ML estimates (not calculations).

We ran ML-r2SCAN on Cu2Ta3TeSe6 (Amm2) and found that its N(E_F) including spin-orbit coupling is 0.359 per eV per atom.
When the (10-1) surface of LiSbS2 (C2/c) is calculated with ML-r2SCAN, the predicted electronic band gap of the surface is 0.80 eV.